| Formula | Method | γ_int [J/m2] |
|---|---|---|
| BP(110)–PdSi interface | ML-r²SCAN | 1.56 |
| RhTe on InGaAs2(001) | ML-r²SCAN | 0.52 |
| O-terminated diamond(110)–ZrAg interface | ML-r²SCAN | -4.01 |
| La5Si3 on diamond(110) | ML-r²SCAN | 3.58 |
| ErSb on AlSb(110) | ML-r²SCAN | 0.67 |
| AuGa on CdZnTe2(001) | ML-r²SCAN | 0.56 |
| AlSb(001)–NiGa interface | ML-r²SCAN | 0.76 |
| 4H-SiC(0001)–V3Rh interface | ML-r²SCAN | 1.73 |
| CuSe2 on AlN(0001) | ML-r²SCAN | 1.59 |
| Si(001)–Sc5Pb3 interface | ML-r²SCAN | 0.16 |
| CdZnTe2(110)–ErGa3 interface | ML-r²SCAN | 0.20 |
| Ti3Sb on InGaP2(001) | ML-r²SCAN | -0.61 |
| Ga2AsP(001)–La3S4 interface | ML-r²SCAN | 0.59 |
| TiAl3 on InGaAs2(110) | ML-r²SCAN | 0.98 |
| c-BN(001)–PdGa5 interface | ML-r²SCAN | 4.17 |
| c-BN(001)–ZrIr2 interface | ML-r²SCAN | 3.50 |